Estimates for ideal, clean interfaces

I41/amd Mo2N(001) on Fm-3m Ir(111) by ML-predicted r2SCAN+rVV10 → ideal work of separation 4.4 J/m^2
hexagonal Ti3Se4 (11-20)/tetragonal Ba2PbO4 (110) by ML-predicted r2SCAN+rVV10 (remark: this method failed a lab check: work of separation) → ideal work of separation 1.1 J/m^2
B2 TbMg (100)/hexagonal PdTe (10-10) by ML-predicted r2SCAN+rVV10 → ideal work of separation 3 J/m^2
cubic Si (100)/GaSe (0001) (P6_3/mmc) by ML-predicted r2SCAN+rVV10 → ideal work of separation 0.3 J/m^2
P63/mmc Ru(0001) on P-3m1 MgBe2N2(10-11) by ML-predicted r2SCAN+rVV10 (remark: this method failed a lab check: work of separation) → ideal work of separation 1.6 J/m^2
Pm-3m TbMg(110) on Pm-3m ScPt(110) by ML-predicted r2SCAN+rVV10 → ideal work of separation 2.2 J/m^2
rhombohedral PtTe (0001)/trigonal V6C5 (0001) by ML-predicted r2SCAN+rVV10 → ideal work of separation 1.2 J/m^2
rhombohedral Bi2Te2S (0001)/orthorhombic ZnSb (001) by ML-predicted r2SCAN+rVV10 → ideal work of separation 0.2 J/m^2
hexagonal NiSb (10-10)/cubic MnO (100) by ML-predicted r2SCAN+rVV10 (remark: this method failed a lab check: work of separation) → ideal work of separation 0.7 J/m^2
tetragonal Zr3Te (100)/orthorhombic CaZrO3 (010) by ML-predicted r2SCAN+rVV10 (remark: this method failed a lab check: work of separation) → ideal work of separation 2.3 J/m^2
orthorhombic Zr3AlN (021)/cubic LaPb3 (100) by ML-predicted r2SCAN+rVV10 → ideal work of separation 2.3 J/m^2
tetragonal Mn2Au (001)/orthorhombic SrCaGe (001) by ML-predicted r2SCAN+rVV10 (remark: this method failed a lab check: work of separation) → ideal work of separation 1.6 J/m^2
interface between Au (001) and Si-terminated Mo3Si (110) (A15 structure) by ML-predicted r2SCAN+rVV10 (remark: this method has passed no lab check, and failed one on pairs that react) → ideal work of separation 2.6 J/m^2
Fm-3m ThGe(100) on P6/mmm TaB2(10-12) by ML-predicted r2SCAN+rVV10 → ideal work of separation 3.2 J/m^2
tetragonal CdSnAs2 (100)/cubic CsAu (100) by ML-predicted r2SCAN+rVV10 → ideal work of separation 1 J/m^2
Fm-3m Li2O(111) on F-43m AlAs(110) by ML-predicted r2SCAN+rVV10 → ideal work of separation 0.3 J/m^2
orthorhombic ZrGeTe4 (010)/orthorhombic MoO3 (100) by ML-predicted r2SCAN+rVV10 → ideal work of separation 0.3 J/m^2
cubic LuMg (111)/hexagonal Ru (0001) by ML-predicted r2SCAN+rVV10 → ideal work of separation 3.7 J/m^2
CsCl-type LiTl (100)/hexagonal Zr (10-11) by ML-predicted r2SCAN+rVV10 → ideal work of separation 2.2 J/m^2
orthorhombic CoGe2 (110)/face-centered cubic Ni (110) by ML-predicted r2SCAN+rVV10 → ideal work of separation 4 J/m^2
cubic GaAs (110)/tetragonal Cu2S (100) by ML-predicted r2SCAN+rVV10 → ideal work of separation 0.7 J/m^2
α-Ga (100)/cubic MgAu (110) by ML-predicted r2SCAN+rVV10 → ideal work of separation 1.6 J/m^2
cubic GeTe (110)/β-ThCl4 (001) by ML-predicted r2SCAN+rVV10 → ideal work of separation 0.2 J/m^2
cubic NiAl (110)/monoclinic BiSe2 (100) by ML-predicted r2SCAN+rVV10 (remark: this method failed a lab check: work of separation) → ideal work of separation 1.5 J/m^2
monoclinic Ni3Sn4 (100)/cubic V3Si (111) by ML-predicted r2SCAN+rVV10 → ideal work of separation 3.7 J/m^2
tetragonal Ca4Sb2O (001)/cubic InSb (100) by ML-predicted r2SCAN+rVV10 → ideal work of separation 0.7 J/m^2
rhombohedral NaInSe2 (10-14)/rhombohedral KTbS2 (10-14) by ML-predicted r2SCAN+rVV10 → ideal work of separation 0.8 J/m^2
I4/mcm Ni2B(101) on R32 Ni3S2(10-11) by ML-predicted r2SCAN+rVV10 → ideal work of separation 2.8 J/m^2
rhombohedral MnTiO3 (0001)/orthorhombic GdAlO3 (110) by ML-predicted r2SCAN+rVV10 → ideal work of separation 2 J/m^2
L12 Ni3Si (111)/rhombohedral ZnTiO3 (0001) by ML-predicted r2SCAN+rVV10 (remark: this method failed a lab check: work of separation) → ideal work of separation 1.2 J/m^2
α-Pt2Si (112)/hexagonal TiSe (10-10) by ML-predicted r2SCAN+rVV10 → ideal work of separation 1.4 J/m^2
interface between CuAu (101) and La-terminated La2SiO5 (010) (X1 oxyorthosilicate structure) by ML-predicted r2SCAN+rVV10 (remark: this method failed a lab check: a work of adhesion's change between two substrates) → ideal work of separation 0.9 J/m^2